Estimates from a network trained on simulations for possibly hypothetical materials (not simulated directly):

We ran ML-r²SCAN+U on tetragonal NiRh2O4 (I41/amd) and found that its ν is 0.377.

We ran ML-r2SCAN on monoclinic La2Au2In3 (C2/m) and found that its ν is 0.333.

When Sc6NiAg2 (Amm2) is calculated with ML-r2SCAN, the ν is 0.357.

When tetragonal LaPd2PtGe (I4mm) is calculated with ML-r2SCAN, the ν is 0.356.

When rhombohedral Zr16Ni2Te5P3S2 (R-3m) is calculated with ML-r2SCAN, the ν is 0.274.

When cubic RhPdNiAl (F-43m) is calculated with ML-r2SCAN, the ν is 0.350.

When cubic ScNbCuZn (F-43m) is calculated with ML-r2SCAN, the ν is 0.339.

We ran ML-r2SCAN on CrRh4Pt4 (I4/mmm) and found that its ν is 0.284.

We ran ML-r2SCAN on PbAlF5 (P21/c) and found that its ν is 0.264.

When SrPdGe2O6 (C2/c) is calculated with ML-r²SCAN+U, the ν is 0.320.

When orthorhombic BaLa2O4 (Cmcm) is calculated with ML-r2SCAN, the ν is 0.334.

We ran ML-r2SCAN on LaPr3Zn6Cr2Ga (Pm) and found that its ν is 0.265.

We ran ML-r2SCAN on tetragonal Y2CuHfO6 (P4/mmm) and found that its ν is 0.334.

When rhombohedral ordered Ta0.25Nb0.75Co2 (R3m) is calculated with ML-r2SCAN, the ν is 0.305.

When monoclinic BaSrPb2Se4 (P2/m) is calculated with ML-r²SCAN+rVV10, the ν is 0.268.

We ran ML-r2SCAN on orthorhombic Ca3Cu2Ga9 (Immm) and found that its ν is 0.224.

We ran ML-r2SCAN on monoclinic Sr8Ga2P (C2/m) and found that its ν is 0.266.

We ran ML-r2SCAN on Sc2Pd4BiSi (Amm2) and found that its ν is 0.356.

We ran ML-r2SCAN on Gd3Cu10Te3O17F5 (I222) and found that its ν is 0.330.

We ran ML-r2SCAN on tetragonal Cu2TiBi (P4/mmm) and found that its ν is 0.307.

We ran ML-r²SCAN+rVV10 on monoclinic B8H16Au2S8Ni (C2/m) and found that its ν is 0.309.

When orthorhombic Nb4GaB (Cmcm) is calculated with ML-r2SCAN, the ν is 0.291.

When Ba5Au2S8 (I4/mmm) is calculated with ML-r2SCAN, the ν is 0.304.

We ran ML-r2SCAN on Si5Cu2In (I4/mmm) and found that its ν is 0.312.

When orthorhombic Al3Pt3Zn2 (Pmmm) is calculated with ML-r2SCAN, the ν is 0.364.

When tetragonal Sc3Ru2Si (P4/mmm) is calculated with ML-r2SCAN, the ν is 0.289.

When monoclinic Sr2Pd2Au (C2/c) is calculated with ML-r2SCAN, the ν is 0.329.

When orthorhombic CuCd14ZnO16 (Pmmm) is calculated with ML-r2SCAN, the ν is 0.332.

We ran ML-r²SCAN+rVV10 on monoclinic Ba2SrYSe4 (P2/m) and found that its ν is 0.250.

When tetragonal Pd7InAs2 (I4/mmm) is calculated with ML-r2SCAN, the ν is 0.374.

We ran ML-r²SCAN+rVV10 on monoclinic Al2SiAu2Se9 (P21/c) and found that its ν is 0.260.

When monoclinic Mg(NH2)2 (P21/c) is calculated with ML-r2SCAN, the ν is 0.293.